Estimates, from a fitted model

For each compound: ML-estimated band gap [eV]; ML-estimated atomic volume [Å³]
CuGa2LiSe4 2.14 22.3
As2Be3 1.33 14.31
Si0.5Zr0.5Se2 1.63 24.8
MnP4ClS4 2.14 23.2
AgGdS3 1.55 21.0
K0.1Ti0.9NiSb 0.30 17.66
Mg1.96Ca0.04Si 0.83 21.5
Tl0.8In0.9Sn0.2Se2 1.62 28.2